Machine-learning estimates, not calculations

With estimated r2SCAN+rVV10, we obtain for Cmcm Zr3AlN(001) on R-3m CuAlO2(01-12) (remark: this method failed a lab check: work of separation) a separation work of 2.19 J m-2. Calculations on I-4 ZnGa2Se4(001) on Pnma SrHfO3(101) with estimated r2SCAN+rVV10 yield a separation work of 1.35 J m-2. Calculations on Fm-3m ThSe(100) on I4/mmm NbPd3(001) with estimated r2SCAN+rVV10 yield a separation work of 2.39 J m-2. With estimated r2SCAN+rVV10, we obtain for P213 RhSi(111) on P63/mmc La(0001) a separation work of 3.77 J m-2. With estimated r2SCAN+rVV10, we obtain for a Fe(110)/PdCoO2(01−11) stack (remark: this method has passed no lab check, and failed one on pairs that react) an ideal work of separation (W_sep) of 3.17 J m-2. Calculations on Fm-3m ThP(100) on P42/mnm IrO2(110) with estimated r2SCAN+rVV10 yield a separation work of 3.46 J m-2. Calculations on Fm-3m Ar(111) on R-3m Sr2NBr(10-14) with estimated r2SCAN+rVV10 yield a separation work of 0.14 J m-2. Calculations on Fm-3m Al(100) on F-43m ScNiBi(110) with estimated r2SCAN+rVV10 (remark: this method failed a lab check: work of separation) yield a separation work of 1.88 J m-2. With estimated r2SCAN+rVV10, we obtain for Pbam Ru5Si3(100) on P-3m1 Sc2C(0001) a separation work of 3.92 J m-2. Calculations on Pbcm PbO(100) on P21/c Sr2B2O5(101) with estimated r2SCAN+rVV10 yield a separation work of 0.53 J m-2. Calculations on Pnma Sb2Se3(101) on R-3m KDyS2(10-14) with estimated r2SCAN+rVV10 yield a separation work of 0.38 J m-2. With estimated r2SCAN+rVV10, we obtain for P-3m1 PtSe2(0001) on Pm-3m ZrIr3(111) a separation work of 2.04 J m-2.